{"formula": "Fm-3m GeTe(111) on P63/m AcCl3(10-10)", "xc": "ML-r²SCAN+rVV10 with HSE06 band edges", "valence band offset E_v(GeTe) − E_v(AcCl₃) [eV]": 4.0}
{"formula": "triclinic Cs₂Sr₂Y₂Sc₆O₁₇", "sg": "#2", "case": "neutral V(O) defect, O-rich limit", "xc": "ML-r2SCAN", "E_form [eV]": 0.2}
{"formula": "cubic La₃N₄H₃(110) surface", "sg": "#225", "case": "from the bulk band edges", "xc": "ML-HSE06", "ionization potential [eV]": 3.3}
{"formula": "Ni (111) on a SrMoO₃ (110) substrate", "xc": "ML-r²SCAN+rVV10", "remark": "this method failed a lab check", "ideal work of separation (W_sep) [J/m2]": 2.1}
{"formula": "orthorhombic PbHf₃O₇", "sg": "#60", "xc": "ML-r2SCAN", "effective hole mass [m_e]": 2.1}
{"formula": "Lu4Ni2Sb2Br2O9", "sg": "P21/m", "xc": "ML-r²SCAN+rVV10", "effective hole mass [m_e]": 1.3}
{"formula": "monoclinic arsenic dioxide (AsO₂)", "sg": "#15", "case": "(100)-oriented surface", "xc": "ML-r2SCAN", "surface energy σ [J/m2]": 0.3}
{"formula": "orthorhombic AlAg₄SbAuF₁₅", "sg": "#59", "xc": "ML-r²SCAN+rVV10", "electron effective mass [m_e]": 9}
{"formula": "tetragonal strontium zinc silicate (Sr₂ZnSi₂O₇)", "sg": "#113", "case": "temp. 300 K", "xc": "ML-r2SCAN", "phonon thermal conductivity of the isotopically pure crystal [W m-1 K-1]": 2.5}
{"formula": "P63/mmc CuS(0001) on Pna21 LiB3O5(100)", "xc": "ML-r²SCAN+rVV10", "remark": "this method failed a lab check", "separation work [J/m2]": 0.4}
{"formula": "glassy Ge₀.₀₈Sb₀.₂₈S₀.₆₄", "xc": "ML-r²SCAN+D3", "remark": "a learned potential made the glass", "estimated electronic gap not counting tail states [eV]": 2.0}
{"formula": "SrGeMoO6", "sg": "P312", "xc": "ML-r2SCAN", "estimated E_g [eV]": 2.3}
{"formula": "monoclinic Cu₃Au₂Si", "sg": "#8", "xc": "ML-r2SCAN", "elastic shear modulus [GPa]": 30}
{"formula": "ZnₓCd₁₋ₓSe (x = 0.5625)/AlAs₁₋ₓSbₓ (x = 0.875) heterostructure, pseudomorphic on ZnTe(001)", "xc": "ML-HSE06 + spin-orbit coupling", "remark": "this method failed a lab check", "conduction band offset E_c(AlAs₀.₁₂₅Sb₀.₈₇₅) − E_c(Zn₀.₅₆₂₅Cd₀.₄₃₇₅Se) [eV]": 1.0}
{"formula": "bilayer Os2SnTe4", "xc": "ML-r²SCAN+rVV10", "remark": "this method failed a lab check", "interfacial work of separation [J/m2]": 0.46}
{"formula": "tetragonal BaOCa₂Cu", "sg": "#123", "xc": "ML-r2SCAN", "compression modulus [GPa]": 43}
{"formula": "GeS (100) with a CaMg₂Bi₂ (0001) overlayer, fit 2", "xc": "ML-r²SCAN+rVV10 with HSE06 band edges", "valence band offset E_v(CaMg₂Bi₂) − E_v(GeS) [eV]": 1.5}
{"formula": "MoSi₂ (110) contact to single-layer MoSe₂", "xc": "ML-r²SCAN+rVV10 with HSE06 band edges", "remark": "this method failed a lab check", "E_c − E_F at the interface [eV]": 0.6}
{"formula": "Rb₂Te (110) deposited on HgCdTe₂ (001) [zincblende (100)]", "xc": "ML-r²SCAN+rVV10", "remark": "this method failed a lab check", "separation work [J/m2]": 0.5}
{"formula": "tetragonal Ca₄Re₃Al₅", "sg": "#119", "xc": "ML-r2SCAN", "ΔH_f [eV/atom]": -0.2}
{"formula": "GaAs (100) with a HfS₂ (0001) overlayer", "xc": "ML-r²SCAN+rVV10 with HSE06 band edges", "valence band offset E_v(HfS₂) − E_v(GaAs) [eV]": -1.6}
{"formula": "orthorhombic SnBrCl(001) surface", "sg": "#62", "case": "from the bulk band edges", "xc": "ML-r²SCAN+rVV10", "ionization potential [eV]": 6.5}
{"formula": "monoclinic Ra₃ZrPtW₂Se₃S₇", "sg": "#14", "xc": "ML-r2SCAN", "compression modulus [GPa]": 37}
{"formula": "bilayer CrS (group 194)", "xc": "ML-r²SCAN+rVV10", "remark": "this method failed a lab check", "interfacial work of separation [J/m2]": 0.41}